Calculated results with some random noise added

Crystal & Symmetry & Case & Method & Remark & Result \\
\hline
beta-Si3N4 & - & O_i–O_i pair & approximate HSE06 & O_i–O_i can rearrange into a lower defect & binding energy of the complex for p-type limit, EF = Ev (positive if bound) 1.05 eV \\
HfZrO4 & Pc, #7 & Sr_Hf–Sr_Hf pair, chemically ordered alloy & approximate HSE06 & the host may rearrange around Sr_Hf–Sr_Hf(0) & binding energy of the complex for (Sr_Hf-Sr_Hf)^{0} formed from Sr_Hf^{0} + Sr_Hf^{0} (positive if bound) 0.75 eV \\
anatase TiO2 & I41/amd, #141 & indium–vacancy pair moving on the titanium sublattice, 5- charge state & approximate r2SCAN & The guest and the vacancy have formal charges of one sign, so they may repel, and be kept together only by the definition & [0 1 0] migration barrier 2.11 eV \\
wurtzite GaN & P63mc & As on N's site next to interstitial Be & approximate HSE06 & the host may rearrange around As_N–Be_i(0) & (0/2+) defect level above the top of the valence band 3.28 eV \\
HfO2 & Pca21 & Zr migration by the vacancy mechanism, polar orthorhombic, on Hf's site, paired with a vacancy of Hf, charge -4 & approximate HSE06 & The r2SCAN search in 96 sites also met a path whose top is at only about 2.3 eV & ΔEm for migration in the (0 1 0) plane 2.64 eV \\
monoclinic Ga2O3 & - & C_O–Ge_Ga pair & approximate HSE06 & - & binding energy of the complex for (C_O-Ge_Ga)^{-} formed from C_O^{2-} + Ge_Ga^{+} (positive if bound) 2.13 eV \\
GaAs & - & Cu_Ga–S_As pair & approximate HSE06 & - & binding energy of the complex for (Cu_Ga-S_As)^{-} formed from Cu_Ga^{2-} + S_As^{+} (positive if bound) 1.14 eV \\
MgO & Fm-3m & N on O's site next to N on O's site & approximate HSE06 & - & (-/2+) defect level above the top of the valence band 2.27 eV \\
Al2O3 & C2/m & Zn migration by the interstitial mechanism, θ-phase, charge 0 & approximate HSE06 & - & [0 1 0] migration barrier 0.55 eV \\
CdTe & - & Ga_Cd–In_Cd pair & approximate HSE06 & - & binding energy of the complex for p-type limit, EF = Ev (positive if bound) -0.21 eV \\
ordered zinc-blende SiGe & F-43m, #216 & bromine interstitial migration, 1+ charge state & approximate HSE06 & At the highest saddle the closed shell isn't the lowest electronic state & E_mig for 3D diffusion 2.2 eV \\
HfSiO4 & I41/amd, #141 & Al_Si–Y_Hf pair & approximate HSE06 & - & binding energy of the complex for (Al_Si-Y_Hf)^{2-} formed from Al_Si^{-} + Y_Hf^{-} (positive if bound) -0.55 eV \\